{"compound": "rhombohedral GeSb2Te4(0001) on a cubic RbH(100) substrate, fit 2", "method": "ML-r²SCAN+rVV10 with HSE06 band edges", "valence offset (film less substrate) [eV]": 0.29}
{"compound": "trigonal SrZn2As2(0001) on a cubic C(111) substrate", "method": "ML-r²SCAN+rVV10 with HSE06 band edges", "valence offset (film less substrate) [eV]": 0.76}
{"compound": "F-43m CuI(110) on R-3m NaRhO2(10-14)", "method": "ML-r²SCAN+rVV10 with HSE06 band edges", "valence offset (film less substrate) [eV]": 0.23}
{"compound": "trigonal SiO2(10-10) on a cubic CeO2(111) substrate", "method": "ML-r²SCAN+rVV10 with HSE06 band edges", "valence offset (film less substrate) [eV]": -0.63}
{"compound": "P21/c TaON(100) on I41/amd TiO2(101)", "method": "ML-r²SCAN+rVV10 with HSE06 band edges", "valence offset (film less substrate) [eV]": 1.06}
{"compound": "rhombohedral RbErS2(0001) on a cubic AlAs(100) substrate", "method": "ML-r²SCAN+rVV10 with HSE06 band edges", "remark": "4f levels left out", "valence offset (film less substrate) [eV]": 1.20}
{"compound": "P63/mmc Zr2N2S(0001) on Pm-3m ScF3(110), fit 3", "method": "ML-r²SCAN+rVV10 with HSE06 band edges", "valence offset (film less substrate) [eV]": 5.02}
{"compound": "cubic BaF2(111) on a rhombohedral Ba2BiSbO6(01-12) substrate", "method": "ML-r²SCAN+rVV10 with HSE06 band edges", "valence offset (film less substrate) [eV]": -4.64}
{"compound": "tetragonal ScVO4(101) on a cubic TlBr(110) substrate, fit 2", "method": "ML-r²SCAN+rVV10 with HSE06 band edges", "valence offset (film less substrate) [eV]": -2.03}
{"compound": "tetragonal CaO2(001) on an orthorhombic InGaN2(010) [wurtzite (10-10)] substrate", "method": "ML-r²SCAN+rVV10 with HSE06 band edges", "valence offset (film less substrate) [eV]": -1.09}
{"compound": "cubic Ar(111) on a trigonal La2O3(0001) substrate", "method": "ML-r²SCAN+rVV10 with HSE06 band edges", "valence offset (film less substrate) [eV]": -4.92}
{"compound": "Fm-3m Xe(110) on Pnma GeSe(001)", "method": "ML-r²SCAN+rVV10 with HSE06 band edges", "valence offset (film less substrate) [eV]": -3.17}
{"compound": "tetragonal PbTiO3(100) on an orthorhombic CaSO4(010) substrate", "method": "ML-r²SCAN+rVV10 with HSE06 band edges", "valence offset (film less substrate) [eV]": 2.37}
{"compound": "C-type Pr2O3(110) on a monoclinic Ta2O5(110) substrate", "method": "ML-r²SCAN+rVV10 with HSE06 band edges", "remark": "4f levels left out", "valence offset (film less substrate) [eV]": 0.06}
{"compound": "Fm-3m ZrO2(110) on Fm-3m YN(100), fit 2", "method": "ML-r²SCAN+rVV10 with HSE06 band edges", "valence offset (film less substrate) [eV]": -2.12}
{"compound": "hexagonal GaN(10-10) on a SrBe2P2(0001) (P-3m1) substrate", "method": "ML-r²SCAN+rVV10 with HSE06 band edges", "valence offset (film less substrate) [eV]": -1.53}